Ni3Ge2Pd30Au5 (P2_1, no. 4) | ML-r²SCAN | reflectance at 633 nm 67 %
Hf7Co36Ni8B13 (P4/mbm) | ML-r²SCAN | reflectance at 633 nm 57 %
MgHf2Rh3 (P4/mmm, no. 123) | ML-r²SCAN | reflectance at 633 nm 50 %
CaAu3Si2 (C2/m, no. 12) | ML-r²SCAN | reflectance at 633 nm 59 %
ZrTi2Te (Pnma, no. 62) | ML-r²SCAN | reflectance at 633 nm 55 %
YMg3Co (P2_1/m, no. 11) | ML-r²SCAN | reflectance at 633 nm 63 %
Ga3Rh2Al9 (Immm) | ML-r²SCAN | reflectance at 633 nm 64 %
Sc19In5Ga3 (R-3, no. 148) | ML-r²SCAN | reflectance at 633 nm 56 %
YRh5 (P6/mmm, no. 191) | ML-r²SCAN | reflectance at 633 nm 71 %
Sc3NiRu2In3 (P-62m) | ML-r²SCAN | reflectance at 633 nm 51 %
Mg2Ir9Sn (I4mm) | ML-r²SCAN | reflectance at 633 nm 66 %
Au2GaAl3 (P-4m2, no. 115) | ML-r²SCAN | reflectance at 633 nm 56 %
Ta3Pd4 (P4/mmm, no. 123) | ML-r²SCAN | reflectance at 633 nm 54 %
Cu4SbP10 (R3m, no. 160) | ML-r²SCAN | reflectance at 633 nm 39 %
AuRh2S4 (Fd-3m) | ML-r²SCAN | reflectance at 633 nm 42 %
CaNiPRh2 (P4mm) | ML-r²SCAN | reflectance at 633 nm 57 %